ML estimates for known or invented materials (not first-principles results).

ML-HSE06 + spin-orbit coupling gives the In0.375Al0.3125Ga0.3125P–AlAsP (P content 93.75%) heterointerface grown on InP(001) (remark: this method failed a lab check) a conduction band offset of AlAs0.0625P0.9375 with respect to In0.375Al0.3125Ga0.3125P of -0.31 eV.
ML-HSE06 + spin-orbit coupling gives the InGaAs (In content 62.5%)–In0.4375Al0.25Ga0.3125P heterointerface grown on GaAs(001) (remark: this method failed a lab check) a valence band offset of In0.625Ga0.375As with respect to In0.4375Al0.25Ga0.3125P of 0.83 eV.
ML-r²SCAN+rVV10 gives two-layer MnBi2Te4 (remark: this method failed a lab check) a separation work of 0.301 J m-2.
ML-r²SCAN+rVV10 gives Ba2YNbO6 (space group Pn-3) a formation enthalpy of -3.48 eV/atom.
ML-r²SCAN+rVV10 with HSE06 band edges predicts that a missing Hg atom (V_Hg) in CsGdHgS3 (space group Cmcm) (growth conditions most conducive to defect formation) (remark: further charges may be stable) has a formation energy with the Fermi level at midgap of 0.86 eV.
ML-HSE gives K3NbO2S2 (space group Fmm2) a total (electronic + ionic) dielectric constant of 7.1.
ML-r²SCAN gives AlSb3O9 (space group Cc) an estimated energy gap of 1.95 eV.
ML-r²SCAN+rVV10 predicts that Zn0.52Si0.33W0.15Ox glass (remark: a learned potential made the glass) has a mass density ρm of 4.64 g/cc.